Machine-learning estimates, not calculations

ML-r2SCAN+rVV10 run on HfGe2(001)/GaP(110) junction (remark: this method failed a lab check: work of separation) finished: ideal work of separation (W_sep) = 1.1 J/m²
ML-r2SCAN+rVV10 run on TmIn3(111)/ScPt3(111) junction finished: ideal work of separation (W_sep) = 3.03 J/m²
ML-r2SCAN+rVV10 run on R-3m As(0001) on P-3m1 ZrS2(0001) (remark: this method failed a lab check: work of separation) finished: ideal work of separation (W_sep) = 0.4 J/m²
ML-r2SCAN+rVV10 run on Ta(110)/Zr-terminated SrZrO3(010) (remark: this method failed a lab check: a work of adhesion's change between two substrates) finished: separation work = 1.98 J/m²
ML-r2SCAN+rVV10 run on R-3m GaGeTe(0001) on I4/mmm Ba2ZrO4(001) finished: ideal work of separation (W_sep) = 0.32 J/m²
ML-r2SCAN+rVV10 run on Pnma Ni3B(011) on Pnma Ni2Ge(001) finished: ideal work of separation (W_sep) = 5.02 J/m²
ML-r2SCAN+rVV10 run on Nb3Sn(110)/ZrS(001) junction finished: ideal work of separation (W_sep) = 2.24 J/m²
ML-r2SCAN+rVV10 run on Ag(110)/Nb3Se4(10-10) junction finished: ideal work of separation (W_sep) = 1.18 J/m²
ML-r2SCAN+rVV10 run on VNi3(101)/La2O2S(0001) junction (remark: this method failed a lab check: work of separation) finished: ideal work of separation (W_sep) = 2.14 J/m²
ML-r2SCAN+rVV10 run on Li3Sb(110)/NdCuS2(001) junction finished: ideal work of separation (W_sep) = 0.79 J/m²
ML-r2SCAN+rVV10 run on P-3m1 SiTe2(0001) on Immm LiC(101) (remark: this method failed a lab check: work of separation) finished: ideal work of separation (W_sep) = 0.32 J/m²
ML-r2SCAN+rVV10 run on CaCl2(110)/Cu2HgGeS4(001) junction finished: ideal work of separation (W_sep) = 0.32 J/m²
ML-r2SCAN+rVV10 run on Fm-3m ScB12(110) on P-3m1 Ni2In3(01-11) finished: ideal work of separation (W_sep) = 2.63 J/m²
ML-r2SCAN+rVV10 run on Pnma Co2Si(101) on R-3m CdCl2(0001) (remark: this method failed a lab check: work of separation) finished: ideal work of separation (W_sep) = 0.54 J/m²
ML-r2SCAN+rVV10 run on I4/mcm Mo5Si3(110) on I41md TaP(001) finished: ideal work of separation (W_sep) = 5.03 J/m²
ML-r2SCAN+rVV10 run on hexagonal NbN(10-10)/PdSb2(100) junction finished: ideal work of separation (W_sep) = 0.91 J/m²
ML-r2SCAN+rVV10 run on SrAg5(0001)/Os(10-11) junction finished: ideal work of separation (W_sep) = 3.25 J/m²
ML-r2SCAN+rVV10 run on ZrMo2(111)/TaNi3(010) junction finished: ideal work of separation (W_sep) = 5.35 J/m²
ML-r2SCAN+rVV10 run on Ag2BaS2(10-11)/Ag3PSe4(110) junction finished: ideal work of separation (W_sep) = 0.48 J/m²
ML-r2SCAN+rVV10 run on Li3Sb(111)/BaTe3(100) junction finished: ideal work of separation (W_sep) = 0.97 J/m²
ML-r2SCAN+rVV10 run on ScNi2(111)/ZrMo2(111) junction finished: ideal work of separation (W_sep) = 4.84 J/m²
ML-r2SCAN+rVV10 run on Mo(100)/Co2FeGa(100) junction finished: ideal work of separation (W_sep) = 5.09 J/m²
ML-r2SCAN+rVV10 run on CrO2(110)/CuAl(11-2) junction finished: ideal work of separation (W_sep) = 2.41 J/m²
ML-r2SCAN+rVV10 run on Ta5B6(010)/HgF2(110) junction (remark: this method failed a lab check: work of separation) finished: ideal work of separation (W_sep) = 2.84 J/m²